Q: What does ML-r²SCAN+rVV10 shifted to the HSE06 gap give for B15H10Cl2O2 [P-1, no. 2]?
A: The efficiency of an ideal solar cell 0.5 μm thick by direct absorption is 0.1 %.

Task: estimate the ML-r²SCAN+rVV10 result for Sn3TeO2 [Immm, no. 71].
Answer: interband ε2 (5 eV) 6.26

Task: estimate the ML-r²SCAN+rVV10 result for V16Si3GeTe32 [Cm, no. 8].
Answer: rms Fermi velocity 1.53 ×10⁵ m/s

Task: estimate the ML-r²SCAN+rVV10 result for CdZn8Cs2Te7Se3 [P3, no. 143].
Answer: highest longitudinal phonon frequency at gamma 233 cm-1

Task: estimate the ML-r2SCAN result for Gd2MgSnSeO9 [P-1].
Answer: electron polaron mass 0.99 m_e

Task: estimate the ML-r²SCAN+rVV10 result for AuCa2P2 [C2/m, no. 12].
Answer: reflectance (450 nm) 40.2 %

Task: estimate the ML-r²SCAN shifted to the HSE06 gap result for Pr3As2P4N12F3 [P-3m1, no. 164].
Answer: refractive index at long wavelengths 2.08

Task: estimate the ML-HSE06 result for ThCo2PrLaSrTe8 [Cm, no. 8].
Answer: density 6.50 g/cm³